ML estimates (not calculations):

ML-r2SCAN meta-GGA run on YPt2 [P6/mmm] finished: smallest principal Drude plasma energy ħω_p = 3.8 eV
ML-r2SCAN meta-GGA run on Cu2Pd7 [P-31m] finished: imaginary part of the dielectric constant due to interband transitions at 0.75 eV = 53
ML-r²SCAN+rVV10 run on ordered Sn0.75Ge0.25Br2 [R-3m] finished: cohesive energy including spin-orbit coupling = 2.7 eV per atom
ML-r2SCAN meta-GGA run on Y4NSe2S [P2/m] finished: elastic modulus c11 = 173 GPa
ML-r²SCAN+rVV10 run on BiBr3 [P-31m], at 300 K finished: median vg (heat carriers) = 1.06 km s⁻¹
ML-r2SCAN meta-GGA run on Y3In5Se12 [Ia-3d] finished: bulk modulus (K) = 56 GPa
ML-r2SCAN meta-GGA run on skutterudite IrSb3 (100) surface finished: estimated surface band gap = 0.0 eV
ML-r2SCAN meta-GGA run on Ir12AlHg3 [P4/mmm] finished: hyperbolic spectral bandwidth Δ(ħω) = 0.00 eV